| formula | symmetry | case | theory | remark | result |
|---|---|---|---|---|---|
| iridium (001)/beryllium aluminate (100) (olivine structure) interface | - | - | ML-r2SCAN+rVV10 with HSE06 band edges | - | n-type Schottky barrier 5.4 eV |
| amorphous Fe₇₈Hf₁₂W₁₀ | - | - | ML-r²SCAN | a learned potential made the glass | mass density ρm 10.4 g/cm3 |
| nickel oxide (100)/molybdenum diselenide (0001) heterojunction | - | - | ML-r2SCAN+rVV10 with HSE06 band edges | - | band offset VBM(NiO) − VBM(MoSe₂) -0.5 eV |
| Cu4In | Imma | - | ML-r²SCAN | - | ωp 7.5 eV |
| VZnBiSrO₆ | P2₁/m | (2 0 1̄) surface plane | ML-r²SCAN | - | ionization potential (IP) 6.0 eV |
| amorphous Zr₀.₆₂Hf₀.₂₃Ba₀.₁₅O₀.₇₅₈N₀.₇₂₈ | - | - | ML-r2SCAN with HSE06's shift | a learned potential made the glass; this method failed a lab check | predicted optical band gap Eg from the Tauc plot 3.1 eV |
| crystalline AlW/silica interface | - | - | ML-r²SCAN | a learned potential made the glass; this method failed a lab check | effective work function (EWF) 4.0 eV |
| WV₂Nb₈ | C2/m | neutral vanadium monovacancy (v_V), V-rich | ML-r²SCAN | - | defect formation energy 2.5 eV |
| P4/nmm BaHCl(001) on P42/mnm MnF2(110) | - | - | ML-r2SCAN+rVV10 | this method failed a lab check | work of separation (WoS) 0.5 J/m² |
| amorphous Si₀.₆₈Ta₀.₂₁Al₀.₁₁O₁.₇₂₉N₀.₂₁₄ | - | - | ML-r²SCAN | a learned potential made the glass | energy of formation -2.7 eV atom⁻¹ |
| amorphous Ni67H33 at 1.783 g/cm³ | - | - | ML-r2SCAN+rVV10 | a learned potential made the glass | elastic modulus (E) 101 GPa |
| Cd3Se2S | Cc | V on Cd's site | ML-r2SCAN+rVV10 with HSE06 band edges | further charges may be stable | (+/0) thermodynamic transition level above the valence band edge 1.5 eV |
| Ni2Fe3Sb(PO4)6 | R3 | at 300 K | ML-r2SCAN+U | - | lattice thermal conductivity κl in the absence of isotopic disorder 2.7 W/(m·K) |
| ZnBeO₂ | Pmc2₁ | (0 1 0) surface plane | ML-r²SCAN | - | ionization potential (IP) 6.5 eV |
| IrBiBa₃SeO₉ | P2/m | - | ML-r2SCAN+rVV10 | - | CBM effective mass 0.9 m0 |
| single-layer tungsten disulfide in contact with nickel (110) | - | - | ML-r2SCAN+rVV10 | - | work of adhesion W_adh for rigid separation 1.5 J/m² |
| WS2 | P63/mmc | C on S's site, in the growth that favours it most | ML-r2SCAN with HSE06 band edges | further charges may be stable | ΔHf (EF = E_VBM + Eg/2) 2.5 eV |
| ZnSrO | C2/m | - | ML-r²SCAN | - | predicted bandgap 0.0 eV |
| Mg₃CuIr₂Sc₃ | P6̄2m | - | ML-r²SCAN | - | ωp 3.6 eV |
| Zn12Ir7Rh | R-3c | - | ML-r²SCAN | - | ωp 3.7 eV |
| BaSrPt2O6 | P2/m | - | ML-r²SCAN | - | shear modulus μ 38 GPa |
| Y5Pt2 | C2/c | (20-1) surface | ML-r²SCAN | - | specific surface energy 1.1 J/m² |
| Ir(001) on KCl(001) (rock salt structure) | - | - | ML-r2SCAN+rVV10 | this method failed a lab check | interfacial cleavage energy 0.5 J/m² |
| MoBiCr₂Na₂O₈ | Pm | - | ML-r2SCAN+U | without LO-TO splitting | highest-frequency Γ mode without LO–TO splitting 752 1/cm |